Approximate values from a learned model for real and hypothetical materials (not simulated directly):

ML-r2SCAN meta-GGA run on cubic Ra2PaTiO6 [Fm-3m] finished: effective mass (holes) = 5.1 mₑ
ML-r2SCAN+rVV10 run on a-Si34.7Zr1.1O49.4N14.8 (remark: a learned potential made the glass) finished: mass density = 2.53 g/cc
ML-r2SCAN meta-GGA run on a-Si18.2Al13.1B5.1O63.6 (remark: a learned potential made the glass) finished: DC dielectric constant = 4.85
ML-HSE06 hybrid DFT run on orthorhombic Sn12Ge2CTaO32 [Fmmm] finished: predicted E_gap = 0.00 eV
ML-r2SCAN+rVV10 run on Sc2PdIn2 [R-3m] finished: predicted E_gap = 0.00 eV
ML-r2SCAN meta-GGA run on tetragonal Ta3Si2 [P4/mbm], (221)-oriented surface finished: surface energy per unit area = 2.27 J/m^2
ML-r2SCAN meta-GGA run on Ba4Au5 [P63/mmc] finished: αV/3 at 300 K = 18.6 ppm/K
ML-r2SCAN with HSE06's shift run on a-Sn19.9Si8.9Ga5.5O65.8 (remark: a learned potential made the glass; this method failed a lab check) finished: predicted Tauc gap energy ET = 2.95 eV
ML-r2SCAN+rVV10 with HSE06 band edges run on SrAu2O4(100) with a BaCu2S2(001) overlayer, lattice match 2 finished: valence band step from SrAu2O4 to BaCu2S2 = 1.44 eV
ML-r2SCAN, quasi-harmonic to first order run on monoclinic Al5Ni12Sn6B2Ru2 [C2] finished: αV/3 at 300 K (r2SCAN) = 11.2 ppm/K
ML-HSE06 hybrid DFT run on cubic CdS [F-43m], oxygen incorporated on the sulfur sublattice (remark: further charges may be stable) finished: ε(0/+1) − Ev = 0.01 eV
ML-r2SCAN meta-GGA run on cubic LaAl7As6N2 [P-43m], interchange of one As atom and one Al atom, charge: 0 finished: swap energy ΔE_swap for two nearby atoms = 3.28 eV
ML-RPBE run on hexagonal Mo15Se19 [P63/m], (10-10)-oriented surface finished: Ead of H using RPBE = 0.13 eV
an ML model of the study of adsorption in HSE06+D4 (starting from r2SCAN+rVV10's structures) run on Ga2BiP [R3m], (11-20) surface finished: O* adsorption energy ΔE_ads (hybrid DFT, HSE06+D4) = 0.31 eV
ML-r2SCAN meta-GGA run on monoclinic K2NaNpO4 [P2/m], (011)-oriented surface, from the bulk band edges finished: ionization potential = 2.52 eV
ML-r2SCAN+rVV10 run on film of ScAl3(111) on LaZn5(0001), lattice match 2 (remark: this method failed a lab check) finished: interfacial work of separation = 2.60 J/m^2
ML-r2SCAN+U run on monoclinic Mg9O14 [P21] finished: shear modulus = 71 GPa
ML-r2SCAN+rVV10 run on Cu4MnTe4 [I-42m] finished: plasma frequency ωp = 3.16 eV
ML-r2SCAN meta-GGA run on Y2Sc2AgBi2Au [Cmcm] finished: predicted E_gap = 0.00 eV
ML-r2SCAN+rVV10 run on a-Zr20.5Ta7.4Te4.2O67.9 (remark: a learned potential made the glass) finished: mass density = 6.11 g/cc
ML-r2SCAN meta-GGA run on Mg2Cd3Se5 [Cmc21] finished: high-frequency dielectric constant = 5.36
ML-r2SCAN+rVV10 with HSE06 band edges run on CoSi2(111)/GaS monolayer junction (remark: this method failed a lab check) finished: Schottky barrier Φn = 1.58 eV
an ML model of an optimally tuned hybrid with spin-orbit coupling run on monoclinic Sc2AgPN4 [Pc] finished: predicted E_gap = 3.45 eV
ML-r2SCAN+rVV10 run on a-Si31.9Y6.5O37.6N24 (remark: a learned potential made the glass) finished: formation energy per atom = -2.30 eV per atom
ML-r2SCAN and HSE06 run on triclinic BaAuO2(O2) [P-1] finished: static εr = 9.3
ML-r2SCAN+rVV10 run on film of Bi2Te2S(0001) on Cu2ZnSiTe4(001) (remark: this method failed a lab check) finished: interfacial work of separation = 0.39 J/m^2
ML-HSE06 hybrid DFT run on monoclinic Cs3LaPdF10 [P21/c] finished: predicted E_gap = 4.22 eV
ML-r2SCAN meta-GGA run on Sc/Ga2AsSb(001) metal-semiconductor junction finished: interfacial energy per unit area (γ_int) = -2.91 J/m^2
ML-r2SCAN+rVV10 with HSE06 band edges run on AuAl2(111)/PtTe2 monolayer junction (remark: this method failed a lab check) finished: Schottky barrier Φn = 0.79 eV
ML-r2SCAN meta-GGA run on H11C7NO4 [Cmc21], (110) surface, from the bulk band edges finished: ionization potential = 6.06 eV
ML-r2SCAN with hybrid band edges run on amorphous Si0.7Ta0.3O2.15 on 4H-SiC (remark: a learned potential made the glass; this method failed a lab check) finished: conduction band step from 4H-SiC to Si0.7Ta0.3O2.15 = 1.53 eV
ML-r2SCAN+rVV10 with HSE06 band edges run on Mg2Hg2TeSe3 [C2], Mg vacancy, in the growth that favours it most (remark: further charges may be stable) finished: defect formation energy with EF halfway between the VBM and CBM = 1.57 eV